Approximate values: calculated results with some random noise added.

Evaluating the unrelaxed W_sep for the crystalline RuTi/zirconia interface, with 7 interfacial O atoms per nm² (remark: a learned potential made the glass) with approximate r2SCAN gives 3.93 J/m².
In the case of a pair made of the H interstitial and an O interstitial in monoclinic IGZO (InGaZnO4) (No. 10, ordered alloy), the Eb (neutral pair from neutral constituents, energy released on pairing) from approximate HSE06 is about 0.68 eV.
The p-SBH that approximate r2SCAN+rVV10 with HSE06 band edges assigns to yttrium orthosilicate (11-1) with a titanium trialuminide (101) overlayer (remark: this method failed a lab check: a barrier's change between two metals on one substrate) is 4.67 eV.
If you need the n-SBH for Ru on ZnTe(110) (remark: this method failed a lab check: a barrier's change between two contacts on one III–V crystal; this method failed a lab check: a barrier's change between two nitrides or other such compounds on Si or Ge), approximate r2SCAN with HSE06 band edges gives about 1.3 eV.
The migration energy (Em) for three-dimensional transport obtained with approximate HSE06 for Li migration by the interstitial mechanism in Sc2O3 (Ia-3, bixbyite, charge +1) is 0.80 eV.
For a system consisting of the interface between cadmium(0001) and TaN-ended tungsten carbide-structured tantalum nitride (10−11), the approximate r2SCAN+rVV10 ideal work of separation is about 1.7 J/m².
At the approximate HSE06 level, the migration energy for two-dimensional diffusion in the (0 0 1) plane for migration of the Al interstitial in hexagonal lanthanum oxide (q = +3) (remark: The lowest form distorts the whole of the smaller supercell, so paths through it had only the larger one's lighter search; The lowest form's or the saddle's largest moves, in the smaller cell and then in HSE06, add up to over 0.8 Å, so HSE06's value is less sure) is about 1.39 eV.
The approximate r2SCAN+rVV10 with HSE06 band edges data give the valence-band edge of SiH above that of ZrSSe for ZrSSe on SiH (remark: unreliable, as it has next to no gap; this method failed a lab check: barrier for holes) as about 0.31 eV.
Note that the approximate HSE06 partitioning energy (bulk Ge minus bulk Si) for interstitial H at the Ge/Si(110) interface (1.59×10¹⁴ cm⁻²) is -0.05 eV.
Here the migration energy for two-dimensional diffusion in the (1 0 0) plane for Br migration by the interstitial mechanism in YF3 (Pnma, orthorhombic, charge -1) is given by approximate r2SCAN as about 1.4 eV.
With exchange and correlation described by approximate r2SCAN, the interfacial segregation energy relative to bulk InP for S in place of As or P at the interface of In0.5Al0.5As on InP(001) (1.43×10¹⁴ per cm²) is 0.02 eV.
Method: approximate r2SCAN; property: diffusion activation energy; structure: diffusion of Ti-site Zr via Ti vacancies in hcp titanium; value: 2.7 eV.
The approximate HSE06 prediction for the (0/2-) defect level above the top of the valence band of a pair made of B replacing Ge and B replacing Si in zinc blende SiGe (ordered alloy) (remark: at or just beyond a band edge in HSE06) is about -0.39 eV.
Q: What is the approximate r2SCAN+rVV10 with HSE06 band edges valence-band edge of In2Se3-oct above that of ZrNCl for a vertical zirconium nitride chloride/In2Se3-oct heterostructure of monolayers (remark: this method failed a lab check: barrier for holes)? A: 0.44 eV.
